Machine-learning estimates for known or invented materials.

We ran ML-r2SCAN+rVV10 with HSE06 band edges on Pmn21 Cu3PSe4(110) on P21/c SrBiO3(010) and found that its Ev(Cu3PSe4) - Ev(SrBiO3) is 0.34 eV.

When the P2/c InNbO4 (11-1)/R-3m AgInO2 (01-12) heterointerface is calculated with ML-r2SCAN+rVV10 with HSE06 band edges, the Ev(InNbO4) - Ev(AgInO2) is -1.51 eV.

We ran ML-r2SCAN+rVV10 with HSE06 band edges on the Fdd2 Au2O3 (100)/R-3c Al2O3 (0001) heterointerface, lattice match 2 and found that its Ev(Au2O3) - Ev(Al2O3) is 0.46 eV.

We ran ML-r2SCAN+rVV10 with HSE06 band edges on P3m1 CuScS2(11-20) on Pnma NdScO3(101) (remark: 4f levels left out) and found that its Ev(CuScS2) - Ev(NdScO3) is 2.60 eV.

We ran ML-r2SCAN+rVV10 with HSE06 band edges on the Fdd2 TiP2S6 (110)/Pnma MgB4 (101) heterointerface and found that its Ev(TiP2S6) - Ev(MgB4) is -2.06 eV.

We ran ML-r2SCAN+rVV10 with HSE06 band edges on the P63mc AlN (10-10)/Pca21 Bi2MoO6 (100) heterointerface and found that its Ev(AlN) - Ev(Bi2MoO6) is 0.64 eV.

We ran ML-r2SCAN+rVV10 with HSE06 band edges on the I41/a BaWO4 (001)/I41/amd HfSiO4 (110) heterointerface and found that its Ev(BaWO4) - Ev(HfSiO4) is 0.11 eV.

We ran ML-r2SCAN+rVV10 with HSE06 band edges on the R-3c Al2O3 (01-12)/Fm-3m PbTe (110) heterointerface, lattice match 3 and found that its Ev(Al2O3) - Ev(PbTe) is -3.40 eV.